ML-r²SCAN gives the a-SiO₂/a-HfO₂ interface with Al–Ge oxide interlayer (cation ratio 50:50) (remark: a learned potential made the glass; this method failed a lab check; the HfO2 is largely crystalline) a ΔVth of 0.121 V. ML-r²SCAN predicts that Ba₃O₁₃Sr₂V₃ (P3̄) has a predicted energy gap of 2.63 eV. ML-r²SCAN predicts that the Co₄Ir₅(110) surface (I4/mmm) has a surface energy γ of 2.54 J/m2. ML-r2SCAN+rVV10 with HSE06 band edges gives tin dioxide (100) deposited on copper gallium diselenide (110) a hole barrier from the film into the substrate of -2.81 eV.